Surrogate-model predictions

ML-predicted r2SCAN+rVV10 predicts that the rhombohedral Bi<sub>2</sub>Se<sub>3</sub>(0001)/zinc-blende ZnTe(111)A interface has an ideal work of separation of 0.4 J/m².
ML-predicted r2SCAN+rVV10 gives the hexagonal TiSe(10-10)/cubic LaPb<sub>3</sub>(110) interface an ideal work of separation of 1.15 J/m².